# Learned estimates of DFT results for materials that may not exist (not simulated directly)

When Ru(0001) in contact with VB(101) is calculated with ML-r2SCAN+rVV10 (remark: this method failed a lab check), the separation work is 5.0 J/m2.

When the Pt(Tc) alloy at 600 K is calculated with ML-DFT (r2SCAN), the Gibbs energy of GB segregation is 0.0 eV.

When the (10-10) facet of SO [P6<sub>3</sub>mc] (from the bulk band edges) is calculated with ML-DFT (r2SCAN), the ionization potential (IP) is 6.6 eV.

We ran ML-DFT (r2SCAN) on the (010) facet of Hf<sub>2</sub>TaC<sub>3</sub> [Immm] and found that its specific surface energy is 1.8 J/m2.

We ran ML-r2SCAN on a learned potential's paths on Ag vacancy hopping in Ag<sub>2</sub>CdSiSe<sub>2</sub>S<sub>2</sub> [C2] (ion charge: 2, path: the easiest) and found that its migration barrier E<sub>m</sub> is 0.4 eV.

We ran ML-DFT (r2SCAN) on InSb<sub>2</sub>F<sub>9</sub> [P321] and found that its ε<sub>∞</sub> (r2SCAN) is 2.6.

We ran ML-r2SCAN+rVV10 on KAlP2S6 [Fdd2] (remark: without LO-TO splitting) and found that its highest Γ-point phonon frequency is 629 cm-1.

When melt-quenched amorphous Si-Ca-B-O-N (cation ratio Si:Ca:B = 62:29:9, N/(N+O) = 0.43) is calculated with ML-r2SCAN+rVV10 (remark: a learned potential made the glass), the modulus of elasticity is 104 GPa.

When Ge<sub>3</sub>N<sub>4</sub> [Pnma] is calculated with ML-DFT (r2SCAN), the bulk modulus B<sub>0</sub> is 178 GPa.

We ran ML-r2SCAN+rVV10 on orthorhombic HfGeTe<sub>4</sub>(010) covered by orthorhombic YF<sub>3</sub>(010) (remark: this method failed a lab check) and found that its ideal work of separation (W<sub>sep</sub>) is 0.2 J/m2.

When the (111) surface of K2NaInF6 [Fm-3m] is calculated with ML-DFT (r2SCAN), the specific surface energy is 0.5 J/m2.

When VFeNi4Ge2 [Amm2] is calculated with ML-DFT (r2SCAN), the shear elastic modulus is 69 GPa.